Neural-network predictions.

formula & symmetry & system & functional & result \\
\hline
Cd5CoMg18Te24 & P2, #3 & - & ML-HSEsol & formation energy per atom -0.87 eV atom⁻¹ \\
FeLa6NiPt2 & C2/m, #12 & (10-3) face & an ML model of the study of adsorption in HSE06 (starting from r²SCAN's structures) & HSE06 adsorption energy of H -0.82 eV \\